Estimates, from a fitted model

Columns: ML-estimated bandgap [electronvolts]; ML-estimated volume per atom [Å³]; ML-estimated Debye temperature [K]; ML-estimated thermal conductivity k [W/(cm K)]; ML-estimated bulk modulus K [GPa]
GaCl3O9 is 6.68, 14.46, 272, 0.022, 22
Cs2TeI5.82Br0.18 is 1.51, 44.2, 106, 0.0043, 13
Ga0.01Ge0.08In0.01SSn0.93 is 1.16, 24.8, 222, 0.009, 33
tetragonal Br2O2Sr2Zn [I4/mmm, tetragonal] is 3.52, 20.0, 269, 0.018, 51
GdAl2Te4Cl is 1.71, 30.0, 187, 0.010, 33
Al0.57Ga1.43O3 is 5.48, 9.97, 628, 0.10, 190
CuGe0.6Si0.4O3 is 3.50, 11.84, 395, 0.050, 58
monoclinic GeCa2S4 [P2_1/c, monoclinic] is 2.94, 24.2, 307, 0.020, 43